amorphous Zr0.4Nb0.38Y0.22O2.08 was studied in ML-r2SCAN+rVV10 (remark: a learned potential made the glass), where its Young's modulus equals 110 GPa. Within ML-r2SCAN+rVV10, amorphous Sn0.54Ga0.34Ge0.12O1.83 (remark: a learned potential made the glass) is found to have a Young's modulus of 123 GPa. amorphous Si60B32P8 oxide was studied in ML-r2SCAN+rVV10 (remark: a learned potential made the glass), where its Young's modulus equals 47.6 GPa. amorphous Al0.61Lu0.27Hf0.12O1.56 was studied in ML-r2SCAN+rVV10 (remark: a learned potential made the glass), where its Young's modulus equals 136 GPa. Within ML-r2SCAN+rVV10, amorphous Si0.55Al0.29Ca0.16O1.695 (remark: a learned potential made the glass) is found to have a Young's modulus of 77 GPa. amorphous Bi0.07P0.1Te0.83 was studied in ML-r2SCAN+rVV10 (remark: a learned potential made the glass), where its Young's modulus equals 19.9 GPa. amorphous Si72H28 at 2.139 g/cm³ was studied in ML-r2SCAN+rVV10 (remark: a learned potential made the glass), where its Young's modulus equals 85 GPa. amorphous P74W13Zn13 was studied in ML-DFT (r2SCAN) (remark: a learned potential made the glass; the modulus is about 15% above a fully relaxed glass's), where its Young's modulus equals 77 GPa. Within ML-DFT (r2SCAN), Zr0.77Mo0.12Cu0.11 glass (remark: a learned potential made the glass; the modulus is about 15% above a fully relaxed glass's) is found to have a Young's modulus of 68 GPa. Within ML-r2SCAN+rVV10, amorphous lutetium bismuth oxynitride (Bi/(Lu+Bi) = 0.31, N/(N+O) = 0.39) (remark: a learned potential made the glass) is found to have a Young's modulus of 87 GPa. amorphous Ga0.17La0.15Ge0.19Se0.49 was studied in ML-r2SCAN+rVV10 (remark: a learned potential made the glass), where its Young's modulus equals 38.3 GPa. Within ML-r2SCAN+rVV10, amorphous Ti0.52Al0.35Zr0.13O1.825 (remark: a learned potential made the glass) is found to have a Young's modulus of 138 GPa. amorphous S55Co25B20 was studied in ML-DFT (r2SCAN) (remark: a learned potential made the glass; the modulus is about 15% above a fully relaxed glass's), where its Young's modulus equals 52.0 GPa. amorphous P0.41Te0.39Se0.2 was studied in ML-r2SCAN+rVV10 (remark: a learned potential made the glass), where its Young's modulus equals 18.9 GPa. amorphous Fe59B24P17 was studied in ML-DFT (r2SCAN) (remark: a learned potential made the glass; the modulus is about 15% above a fully relaxed glass's), where its Young's modulus equals 181 GPa. Within ML-r2SCAN+rVV10, amorphous Si–N (58 at.% Si and 42 at.% N, 2.130 g/cc) (remark: a learned potential made the glass) is found to have a Young's modulus of 122 GPa. amorphous Sb0.38Se0.62 was studied in ML-r2SCAN+rVV10 (remark: a learned potential made the glass), where its Young's modulus equals 19.3 GPa. Within ML-r2SCAN+rVV10, amorphous Ta43Bi23Sr18Zn16 oxide (remark: a learned potential made the glass) is found to have a Young's modulus of 70 GPa. amorphous Te70Si27Mg3 oxide was studied in ML-r2SCAN+rVV10 (remark: a learned potential made the glass), where its Young's modulus equals 50.0 GPa. Within ML-DFT (r2SCAN), amorphous Ga47B43N10 (remark: a learned potential made the glass; the modulus is about 15% above a fully relaxed glass's) is found to have a Young's modulus of 122 GPa. Within ML-r2SCAN+rVV10, amorphous Hf59La41 oxynitride with 53% N (remark: a learned potential made the glass) is found to have a Young's modulus of 109 GPa. Within ML-r2SCAN+rVV10, amorphous Ni0.64Fe0.29H0.07 (2.208 g/cc) (remark: a learned potential made the glass) is found to have a Young's modulus of 147 GPa. amorphous Sn0.34Ga0.26Al0.23Zn0.17O1.585 was studied in ML-r2SCAN+rVV10 (remark: a learned potential made the glass), where its Young's modulus equals 127 GPa. Within ML-r2SCAN+rVV10, amorphous Te61Zr11Se28 (remark: a learned potential made the glass) is found to have a Young's modulus of 20.9 GPa. Within ML-r2SCAN+rVV10, amorphous Ge0.61Si0.04Te0.17Se0.18 (remark: a learned potential made the glass) is found to have a Young's modulus of 44.6 GPa. Within ML-r2SCAN+rVV10, amorphous As0.11Te0.29Se0.08S0.52 (remark: a learned potential made the glass) is found to have a Young's modulus of 15.1 GPa. amorphous aluminum hafnium oxynitride (Hf/(Al+Hf) = 0.15, N/(N+O) = 0.11) was studied in ML-r2SCAN+rVV10 (remark: a learned potential made the glass), where its Young's modulus equals 167 GPa. Within ML-r2SCAN+rVV10, amorphous Ge0.08Si0.31Te0.22Se0.39 (remark: a learned potential made the glass) is found to have a Young's modulus of 17.1 GPa. amorphous Ga0.48Zn0.27Sc0.25O1.365 was studied in ML-r2SCAN+rVV10 (remark: a learned potential made the glass), where its Young's modulus equals 109 GPa. amorphous silicon germanium oxynitride (Ge/(Si+Ge) = 0.18, N/(N+O) = 0.18) was studied in ML-r2SCAN+rVV10 (remark: a learned potential made the glass), where its Young's modulus equals 87 GPa. Within ML-r2SCAN+rVV10, amorphous silicon aluminum tantalum oxynitride (Al/(Si+Al+Ta) = 0.07, Ta/(Si+Al+Ta) = 0.03, N/(N+O) = 0.4) (remark: a learned potential made the glass) is found to have a Young's modulus of 141 GPa. amorphous Co0.56Si0.4H0.04 (2.632 g/cc) was studied in ML-r2SCAN+rVV10 (remark: a learned potential made the glass), where its Young's modulus equals 228 GPa.